compound & method & remark & elastic modulus [GPa] \\
\hline
Nb–Ti–O glass (16.8 at.% Nb, 13.7 at.% Ti and 69.5 at.% O) & ML-r2SCAN+rVV10 & a learned potential made the glass & 88 \\
GeSeS glass (atomic ratio Ge:Se:S = 27:43:30) & ML-r2SCAN+rVV10 & a learned potential made the glass & 13.0 \\
GeTe glass (atomic ratio Ge:Te = 57:43) & ML-r2SCAN+rVV10 & a learned potential made the glass & 35.5 \\
amorphous Ni55Si45 oxide & ML-r2SCAN+rVV10 & a learned potential made the glass & 79 \\
Ga–In–Zn–O glass (18.5 at.% Ga, 16.9 at.% In, 5.8 at.% Zn and 58.8 at.% O) & ML-r2SCAN+rVV10 & a learned potential made the glass & 108 \\
amorphous La60Nb40 oxide & ML-r2SCAN+rVV10 & a learned potential made the glass & 78 \\
La–Ti–Zr–O glass (19.8 at.% La, 15.4 at.% Ti, 1.5 at.% Zr and 63.4 at.% O) & ML-r2SCAN+rVV10 & a learned potential made the glass & 93 \\
amorphous Al27Si25Ti25Zr23 oxide & ML-r2SCAN+rVV10 & a learned potential made the glass & 109 \\
amorphous Zr54Al36Ag10 oxide & ML-r2SCAN+rVV10 & a learned potential made the glass & 136 \\
amorphous Ag62Si38 oxide & ML-r2SCAN+rVV10 & a learned potential made the glass & 62 \\
Co₇Y₃ glass & ML-r²SCAN & a learned potential made the glass; the modulus is about 15% above a fully relaxed glass's & 80 \\
amorphous B36S35Ta29 & ML-r2SCAN+rVV10 & a learned potential made the glass & 110 \\